Surrogate-model predictions

Calculations on P-6m2 NbN(10-10) on Fm-3m KF(100) with ML-estimated r²SCAN+rVV10 (remark: this method failed a lab check: work of separation) yield a work of separation of 0.43 J/m².
Calculations on GeSe(100) covered by MgB2(10-11) with ML-estimated r²SCAN+rVV10 (remark: this method failed a lab check: work of separation) yield a work of separation of 0.98 J/m².
Calculations on BeSe(100) covered by CaMnO3(010) with ML-estimated r²SCAN+rVV10 yield a work of separation of 2.13 J/m².
Calculations on V3Si(100) covered by 1T'-MoTe2(001) with ML-estimated r²SCAN+rVV10 yield a work of separation of 1.58 J/m².